Estimates, from a fitted model

For each compound: ML-estimated C11 [gigapascals]; ML-estimated melting point [kelvins]; ML-estimated thermal conductivity [W/(m K)]; ML-estimated shear modulus [GPa]
CsTaO3 is 160, 1673, 3.24, 40
LiCo3F8 is 111, 1162, 3.24, 34
CaCs6Zr3ZnF22 is 62, 999, 1.01, 17
SeF6 is 8.9, 154, 1.47, 4.3
Ta0.96W0.04 is 278, 3139, 43.4, 73
(PH4)2IrCl6 is 17.9, 341, 1.21, 5.7
MnZrW2 is 299, 2209, 18.2, 80
Mo0.86Ta0.14 is 443, 2727, 119, 130
Mo0.9Fe0.1 is 425, 2345, 29.1, 110
VCo3B2C36 is 332, 1673, 23.9, 80
Hf0.9Y0.1O1.909 is 384, 2491, 3.21, 90
Y3Co4Ga12 is 190, 1252, 15.1, 62
Hf5Si4 (P41212) is 294, 2488, 14.6, 100
RbCoBr3 is 29.7, 777, 0.86, 7.4
Mn0.15Mo2.85Sb7 is 174, 1452, 4.29, 57
EuTi0.99Nb0.01O3 is 328, 2260, 4.35, 100
FePdNi is 226, 1516, 87, 65
Ca2.4La1.6Ag0.948Mg is 43.8, 899, 8.2, 14
Zn3SbF9 is 96, 924, 1.28, 26
SO is 17.7, 289, 4.33, 6.5
TaVMo is 340, 2438, 47.7, 68
Mn2.38Pb0.05Fe0.47Ca0.12Al1.98Si3O12 is 303, 1688, 4.04, 100
Rb2AgBiBr6 is 40.1, 782, 0.366, 8
EuAgSi (P-62m) is 110, 1371, 1.80, 35
RbNiO3 is 83, 1007, 3.39, 18
LiSe3 is 36.7, 604, 1.33, 12
Fe0.97Ni0.03 is 216, 1682, 68, 76
BaNd2Sc2O7 is 258, 2393, 2.23, 79
YB5.31O0.59 is 423, 2582, 29.6, 120
BaIn2TeAs2S8 is 44.6, 982, 0.62, 14
Rb3LiCr2S8 is 31.5, 881, 1.13, 8
As2Se0.3O2.7 is 41.3, 653, 1.73, 16